Estimates, from a fitted model

For each compound: ML-estimated phononic thermal conductivity [W/(m K)]; ML-estimated formation enthalpy per atom [eV/at.]; ML-estimated bulk modulus [GPa]; ML-estimated volume per atom [Å³]; ML-estimated Debye temperature [K]
SnTbAu2: 1.73 -0.73 102 21 160
Na6CoSe4: 1.35 -1.09 28.9 25 230
Mg2EuAs2 [P-3m1]: 4.90 -1.11 48.9 25 300
RuCd2Te: 1.47 -0.19 78 21 190
Ca0.96Ba0.04Ni2As2: 3.94 -0.69 78 16.6 300
AuAlTe2: 1.13 -0.39 51 29 170
Ce0.91Fe4Sb2.9925Ga8.9775: 2.16 -0.32 97 17.6 320
Ba3In0.99Ga0.01Sb3: 0.72 -1.02 30.2 38 170
Ca9Al2Ga4As4P8: 1.81 -1.04 57 23 340
AlBe4Cu: 13.6 -0.13 120 9.8 780
CaNi2Sb2: 2.96 -0.57 80 19.7 250
GeO (germanium monoxide): 8.4 -1.41 39.6 15.0 380
CuSb3: 3.76 0.00 54 28 220
RbEuGeSe4: 0.77 -1.23 23.2 30 160
TiCaSb2Fe2 [F-43m]: 3.24 -0.53 76 19.6 280
Cu0.01Bi2Te2.98S0.02: 0.90 -0.16 34.1 34 160
CaErSb: 3.20 -0.96 52 29 250
YbMg2As2: 3.98 -1.07 55 23 310
Nb0.8Co0.98Rh0.02Sb [F-43m]: 3.87 -0.36 145 17.8 370
Nb0.8CoP0.1Sb0.9: 3.97 -0.41 148 17.4 390
EuBe2Sb2: 6.6 -0.50 51 23 270
La3DySb3: 2.65 -1.24 65 31 210
AgAlSnS4: 1.91 -0.75 37.2 23 250
Ba0.8648Eu0.0552Fe4Sb12.04: 1.83 -0.21 89 23 290
Rb2Er6Ru3Pb5: 1.96 -0.50 48.9 27 160
In0.7Se0.7Si0.3Te0.3: 0.76 -0.44 26.9 29 170
Ge4PbTe7: 0.66 -0.18 29.4 31 150
Ca2OsSe: 4.23 -0.86 67 23 240
Bi2SeBr: 0.77 -0.42 35.8 32 130
OsAs2Te: 4.34 -0.26 97 21 240
ReSeTe: 10.1 -0.33 76 23 240
B2Te3: 5.5 0.06 23.2 25 190